Properties predicted by machine learning for materials that may not exist (not first-principles results)

When CaCdSiSe4 in Ama2 is calculated with ML-r²SCAN and r²SCAN+rVV10, the optical permittivity ε_opt is 5.97.

When orthorhombic TaB (010)/orthorhombic ZnSb (100) is calculated with ML-r²SCAN+rVV10 with HSE06 band edges (remark: this method failed a lab check), the φ_Bn is 0.51 eV.

When Tl2SeS4 in P-31c is calculated with ML-r²SCAN+rVV10, the shear modulus μ is 10.1 GPa.

When the Ca2NiAg (001) surface in P2/m is calculated with ML-RPBE, the O adsorption energy (RPBE) is -1.50 eV.

When the (100) surface of Mg7Sn3O2 in Cmmm is calculated with ML-r²SCAN, the surface formation energy is 0.56 J/m2.

We ran ML-r²SCAN+rVV10 on amorphous Ga2O3/SnO2-doped In2O3 (12.3 mol% Ga2O3 and 11.3 mol% SnO2) (remark: a learned potential made the glass) and found that its Young's modulus (Y) is 111 GPa.

When a film of Cu3Au (111) on Sn-terminated SrSnO3 (010) is calculated with ML-r²SCAN+rVV10 with HSE06 band edges, the φ_Bn is 1.11 eV.

We ran ML-HSE06 on a learned potential's paths on vacancy-mediated La self-diffusion in LaCoTeO6 in P312 (ion charge: 3, path: the easiest) and found that its diffusion energy barrier is 2.57 eV.

We ran ML-PBEsol+U on Ba3ZnIrO6 in R-3c and found that its ε(0) is 19.4.

We ran ML-r²SCAN on amorphous Si53Sc40Mg7 oxide (remark: a learned potential made the glass) and found that its estimated band gap including tail states is 4.30 eV.

We ran ML-r²SCAN+rVV10 on two-layer CrGeO (remark: this method failed a lab check) and found that its energy per unit area required to separate the layers is 0.419 J/m2.

We ran ML-r²SCAN+rVV10 on the MgC20Sb2F28 (-121) surface in P-1 and found that its ionization energy is 6.68 eV.